# ML estimates for real and hypothetical materials (not first-principles results)

Calculations on AuPt on amorphous Al2O3 with 7 O/nm² between them with ML-DFT-r2SCAN (remark: a learned potential made the glass; this method failed a lab check) yield an effective work function of 6.5 eV.
Calculations on amorphous ZrO2 with a crystalline TaZrC2 overlayer, interfacial oxygen 4.5 nm⁻² with ML-DFT-r2SCAN (remark: a learned potential made the glass; this method failed a lab check) yield an effective work function of 3.5 eV.
Calculations on amorphous ZrO2 with a largely disordered Pb3Al overlayer, interfacial oxygen 4.5 nm⁻² with ML-DFT-r2SCAN (remark: a learned potential made the glass; this method failed a lab check) yield an effective work function of 4.2 eV.
Calculations on amorphous ZrO2 with a Ca3Ru overlayer with ML-DFT-r2SCAN (remark: a learned potential made the glass; this method failed a lab check) yield an effective work function of 3.6 eV.
With ML-DFT-r2SCAN, we obtain for amorphous HfO2 with a crystalline AlMo overlayer, interfacial oxygen 4.5 nm⁻² (remark: a learned potential made the glass; this method failed a lab check) an effective work function of 4.0 eV.
With ML-DFT-r2SCAN, we obtain for amorphous HfO2 with a crystalline HfMg overlayer, interfacial oxygen 7 nm⁻² (remark: a learned potential made the glass; this method failed a lab check) an effective work function of 3.4 eV.
Calculations on amorphous SiO2 with a FeTi overlayer with ML-DFT-r2SCAN (remark: a learned potential made the glass; this method failed a lab check) yield an effective work function of 3.7 eV.
With ML-DFT-r2SCAN, we obtain for crystalline Zr3YN4 on amorphous Al2O3 (remark: a learned potential made the glass; this method failed a lab check) an effective work function of 3.0 eV.
With ML-DFT-r2SCAN, we obtain for amorphous Al2O3 with a crystalline AuPt overlayer (remark: a learned potential made the glass; this method failed a lab check) an effective work function of 5.5 eV.
With ML-DFT-r2SCAN, we obtain for W3La on amorphous ZrO2 (remark: a learned potential made the glass; this method failed a lab check) an effective work function of 3.6 eV.
Calculations on amorphous Al2O3 with a CuSc overlayer, interfacial oxygen 2 nm⁻² with ML-DFT-r2SCAN (remark: a learned potential made the glass; this method failed a lab check) yield an effective work function of 3.5 eV.
With ML-DFT-r2SCAN, we obtain for amorphous HfO2 with a TiZr overlayer, interfacial oxygen 7 nm⁻² (remark: a learned potential made the glass; this method failed a lab check) an effective work function of 3.6 eV.
Calculations on BeZr on amorphous ZrO2 with 2 O/nm² between them with ML-DFT-r2SCAN (remark: a learned potential made the glass; this method failed a lab check) yield an effective work function of 3.6 eV.
With ML-DFT-r2SCAN, we obtain for amorphous HfO2 with a Si3Pd overlayer (remark: a learned potential made the glass; this method failed a lab check) an effective work function of 3.7 eV.
With ML-DFT-r2SCAN, we obtain for PdTi on amorphous HfO2 with 7 O/nm² between them (remark: a learned potential made the glass; this method failed a lab check) an effective work function of 4.1 eV.
Calculations on amorphous Al2O3 with a crystalline CrMo overlayer with ML-DFT-r2SCAN (remark: a learned potential made the glass; this method failed a lab check) yield an effective work function of 4.1 eV.